Estimates, from a fitted model

For each compound: ML-estimated C_11 [GPa]; ML-estimated melting temperature [K]
VSr2Li3F12: 69 920
Mg0.96Mn0.04O2H2: 156 995
Hf2NaSbCl6: 40.0 817
Rb2OsCl6: 21.0 752
Mn3Al2Si3S12 (Ia-3d, No. 230): 115 1301
CdY2I8: 29.8 845
Mo0.15W0.85N0.98: 667 2361
Nb3.1Ge0.9: 276 2218
AgIn0.95Ga0.05Se2: 64 1146
Cu0.97Au0.03: 173 1296
GaAsS4 (I-4, No. 82): 42.4 937
Mn2.43Fe0.47Ca0.1176Sr0.0024Al1.98Si3O12: 307 1697
Zn0.96Y0.04O: 197 2004
Al0.752Sn0.048Co6.32W0.88: 277 1537
Rh0.03Mo0.97: 443 2713
TlHo3Br12: 31.5 855